Estimates for ideal, clean interfaces

Task: estimate the ML-estimated r2SCAN+rVV10 result for fcc Al(100) on bcc Ta(110).
Answer: work of separation W<sub>sep</sub> 4.4 J/m²

Q: What does ML-estimated r2SCAN+rVV10 give for Fm-3m Rh2P(110) on P-43m Cu3TaSe4(110) (remark: this method failed a lab check: work of separation)?
A: The work of separation W<sub>sep</sub> is 1.2 J/m².

Task: estimate the ML-estimated r2SCAN+rVV10 result for Sr(001) on Ta-ended Ta2N(0001) (ε-Fe2N structure) (remark: this method has passed no lab check, and failed one on pairs that react).
Answer: work of separation W<sub>sep</sub> 1.8 J/m²

Q: What does ML-estimated r2SCAN+rVV10 give for hexagonal V<sub>2</sub>AlC(10-10) on cubic Pd<sub>16</sub>S<sub>7</sub>(110)?
A: The work of separation W<sub>sep</sub> is 2.6 J/m².

Task: estimate the ML-estimated r2SCAN+rVV10 result for Fd-3m Mg2GeO4(110) on F-43m AlAs(110).
Answer: work of separation W<sub>sep</sub> 2.3 J/m²

Q: What does ML-estimated r2SCAN+rVV10 give for Fm-3m TaN(100) on P63/mmc PtSn(10-11)?
A: The work of separation W<sub>sep</sub> is 2.1 J/m².

Task: estimate the ML-estimated r2SCAN+rVV10 result for cubic MgAu(100) on tetragonal V<sub>5</sub>Si<sub>3</sub>(100).
Answer: work of separation W<sub>sep</sub> 3.7 J/m²

Q: What does ML-estimated r2SCAN+rVV10 give for R-3 Pd20Te7(01-12) on I4/mmm Gd2BiO2(001)?
A: The work of separation W<sub>sep</sub> is 2.8 J/m².

Task: estimate the ML-estimated r2SCAN+rVV10 result for tetragonal HfSiS(001) on delafossite PtCoO<sub>2</sub>(0001).
Answer: work of separation W<sub>sep</sub> 3.3 J/m²

Task: estimate the ML-estimated r2SCAN+rVV10 result for cubic MgAu(110) on trigonal SiO<sub>2</sub>(10-11) (remark: this method failed a lab check: work of separation).
Answer: work of separation W<sub>sep</sub> 2.2 J/m²

Q: What does ML-estimated r2SCAN+rVV10 give for I4/mmm Sr3Ti2O7(001) on I-42d CuInTe2(001)?
A: The work of separation W<sub>sep</sub> is 0.4 J/m².

Q: What does ML-estimated r2SCAN+rVV10 give for TiSi<sub>2</sub>(111) (C49 type) with a Be(0001) overlayer (remark: this method has passed no lab check, and failed one on pairs that react)?
A: The work of separation W<sub>sep</sub> is 2.1 J/m².

Q: What does ML-estimated r2SCAN+rVV10 give for tetragonal Ta<sub>2</sub>B(101) on orthorhombic PbBr<sub>2</sub>(001) (remark: this method failed a lab check: work of separation)?
A: The work of separation W<sub>sep</sub> is 1.7 J/m².

Task: estimate the ML-estimated r2SCAN+rVV10 result for cubic Ir(100) on hexagonal WS<sub>2</sub>(0001) (remark: this method failed a lab check: work of separation).
Answer: work of separation W<sub>sep</sub> 1.7 J/m²

Q: What does ML-estimated r2SCAN+rVV10 give for tetragonal Ti<sub>4</sub>O<sub>5</sub>(001) on hexagonal Be(10-11)?
A: The work of separation W<sub>sep</sub> is 2.4 J/m².

Task: estimate the ML-estimated r2SCAN+rVV10 result for K(110) on LaInO3(100) (orthorhombic perovskite structure) (remark: this method failed a lab check: a work of adhesion's change between two substrates).
Answer: work of separation W<sub>sep</sub> 0.9 J/m²

Task: estimate the ML-estimated r2SCAN+rVV10 result for cubic Ir(100) on tetragonal CuAu(101).
Answer: work of separation W<sub>sep</sub> 3.9 J/m²

Q: What does ML-estimated r2SCAN+rVV10 give for γ′-Cu<sub>3</sub>Al(001) on cubic AlP(110) (remark: this method failed a lab check: work of separation)?
A: The work of separation W<sub>sep</sub> is 1.6 J/m².

Task: estimate the ML-estimated r2SCAN+rVV10 result for bcc Nb(110) on cubic CoSi<sub>2</sub>(110).
Answer: work of separation W<sub>sep</sub> 4.5 J/m²

Q: What does ML-estimated r2SCAN+rVV10 give for MAX-phase Ti<sub>2</sub>GaN(0001) on cubic KBr(100) (remark: this method failed a lab check: work of separation)?
A: The work of separation W<sub>sep</sub> is 0.5 J/m².

Task: estimate the ML-estimated r2SCAN+rVV10 result for ε-GaSe(0001) on cubic AlP(111)A.
Answer: work of separation W<sub>sep</sub> 0.4 J/m²

Task: estimate the ML-estimated r2SCAN+rVV10 result for Pm-3m NbO(100) on P4/nmm CuMnAs(001).
Answer: work of separation W<sub>sep</sub> 3.3 J/m²

Q: What does ML-estimated r2SCAN+rVV10 give for P-3m1 Pr2O2S(01-11) on I4/mmm Tb2O2Te(102)?
A: The work of separation W<sub>sep</sub> is 1.1 J/m².

Task: estimate the ML-estimated r2SCAN+rVV10 result for orthorhombic Cu<sub>2</sub>GeTe<sub>3</sub>(101) on cubic ZrO<sub>2</sub>(111) (remark: this method failed a lab check: work of separation).
Answer: work of separation W<sub>sep</sub> 0.7 J/m²

Q: What does ML-estimated r2SCAN+rVV10 give for monoclinic Nb<sub>2</sub>Se(100) on rhombohedral InSe(0001) (remark: this method failed a lab check: work of separation)?
A: The work of separation W<sub>sep</sub> is 0.8 J/m².

Task: estimate the ML-estimated r2SCAN+rVV10 result for fcc Ag(100) on rhombohedral Sr<sub>2</sub>NI(10-14) (remark: this method failed a lab check: work of separation).
Answer: work of separation W<sub>sep</sub> 0.8 J/m²

Task: estimate the ML-estimated r2SCAN+rVV10 result for Pm-3m NbIr3(110) on Fm-3m Ag(111).
Answer: work of separation W<sub>sep</sub> 3.1 J/m²

Q: What does ML-estimated r2SCAN+rVV10 give for fcc Au(110) on zinc-blende AlSb(110) (remark: this method failed a lab check: work of separation)?
A: The work of separation W<sub>sep</sub> is 1.6 J/m².

Q: What does ML-estimated r2SCAN+rVV10 give for CuAu(101) on TaN-ended Ta2N(10−11) (ε-Fe2N structure) (remark: this method has passed no lab check, and failed one on pairs that react)?
A: The work of separation W<sub>sep</sub> is 2.5 J/m².

Q: What does ML-estimated r2SCAN+rVV10 give for Heusler Co<sub>2</sub>MnGe(100) on orthorhombic BaTiO<sub>3</sub>(100) (remark: this method failed a lab check: work of separation)?
A: The work of separation W<sub>sep</sub> is 2.8 J/m².

Task: estimate the ML-estimated r2SCAN+rVV10 result for P63/mmc Hf(10-10) on Fd-3m C(100) (remark: this method failed a lab check: work of separation).
Answer: work of separation W<sub>sep</sub> 5.1 J/m²

Task: estimate the ML-estimated r2SCAN+rVV10 result for P4/mmm MnAl(001) on P3121 GeO2(10-10) (remark: this method failed a lab check: work of separation).
Answer: work of separation W<sub>sep</sub> 3 J/m²